# Neural-network predictions (not first-principles results)

With ML-r²SCAN, we obtain for Ba<sub>2</sub>ZnS<sub>3</sub> (P-1, triclinic) an isotopically pure average lattice thermal conductivity at 300 K (r2SCAN, BTE) of 1.38 W m-1 K-1.

Calculations on As<sub>42</sub>Ga<sub>12</sub>Se<sub>8</sub>Te<sub>38</sub> glass with an ML model of a learned potential yield a specific mass of 5.09 g/cm³.

With ML-r²SCAN, we obtain for the S_Mg + Mg_S antisite pair in MgS<sub>2</sub> (Pa-3, cubic) (charge: 0) a defect formation energy E<sub>form</sub> of a closely spaced antisite pair of 5.77 eV.

With ML-r²SCAN with HSE06's shift, we obtain for B<sub>0.54</sub>Si<sub>0.46</sub>O<sub>x</sub>N<sub>y</sub> glass (N/(N+O) = 0.47) (remark: a learned potential made the glass; this method failed a lab check) a predicted Tauc gap energy E<sub>T</sub> of 4.98 eV.